{"compound": "orthorhombic barium metasilicate (001) on top of cubic scandium nitride (100)", "method": "ML-r²SCAN+rVV10 with HSE06 band edges", "E_v(film) - E_v(substrate) [eV]": -3.57}
{"compound": "amorphous silicon magnesium phosphorus oxide (Si0.69Mg0.24P0.07O1.795)", "method": "ML-r2SCAN", "remark": "a learned potential made the glass", "ε_s": 5.05}
{"compound": "BiCa4Sr12P3Te10(21-1) surface", "space_group": "Pm", "method": "ML-r²SCAN+rVV10", "surface energy [J/m²]": 0.58}
{"compound": "Ra3Sr2Te3WO14", "space_group": "Fm-3m", "method": "ML-r²SCAN, with HSE06's ε∞", "total (electronic + ionic) dielectric constant": 40.6}
{"compound": "TlCrGeSeS3", "space_group": "R-3", "system": "Ge on Se's site", "method": "ML-r²SCAN+rVV10 with HSE06 band edges", "remark": "further charges may be stable", "acceptor ionization energy (1-/0) [eV]": 1.15}
{"compound": "K(110) on PdCoO2(01−12) (delafossite structure)", "method": "ML-r²SCAN+rVV10", "remark": "this method failed a lab check", "ideal work of separation (W_sep) [J/m²]": 1.48}
{"compound": "WNb2SrO9", "space_group": "P312", "method": "ML-r2SCAN", "remark": "without LO-TO splitting", "highest optical phonon frequency at Γ [cm^-1]": 906}
{"compound": "LaC2 on SiGe(110)", "method": "ML-r²SCAN with HSE06 band edges", "remark": "this method failed a lab check", "Schottky barrier Φ_n [eV]": 0.65}
{"compound": "amorphous silicon aluminum tantalum magnesium oxide (Si0.75Al0.11Ta0.09Mg0.05O1.94)", "method": "ML-HSE06", "remark": "a learned potential made the glass", "estimated energy gap including band tails [eV]": 5.26}
{"compound": "bilayer La2GeI2 (group 166)", "method": "ML-r²SCAN+rVV10", "remark": "this method failed a lab check", "interfacial work of separation [J/m²]": 0.197}
{"compound": "barium(110) on an orthorhombic perovskite-structured calcium titanate (001) substrate", "method": "ML-r²SCAN+rVV10", "remark": "this method failed a lab check", "ideal work of separation (W_sep) [J/m²]": 1.39}
{"compound": "amorphous aluminum magnesium tantalum oxide (Al0.62Mg0.26Ta0.12O1.49)", "method": "ML-r2SCAN", "remark": "a learned potential made the glass", "per-atom formation energy [eV/atom]": -3.05}